Estimates for ideal, clean interfaces

Sr(001) in contact with rutile-structured SiO₂(100)
functional: estimated r2SCAN+rVV10
remark: this method failed a lab check: a work of adhesion's change between two substrates
work of interfacial separation per unit area: 0.87 J m-2